amorphous Ga2O3 on SiGe3 was studied in ML-r2SCAN with hybrid band edges (remark: a learned potential made the glass; this method failed a lab check), where its conduction-edge offset (barrier for electrons) equals -0.05 eV.
Within ML-r2SCAN with hybrid band edges, MoSe₂ monolayer covered by a-Pr₀.₆Ta₀.₄O₁.₉ (remark: a learned potential made the glass; this method failed a lab check; 4f levels left out) is found to have a conduction-edge offset (barrier for electrons) of 2.62 eV.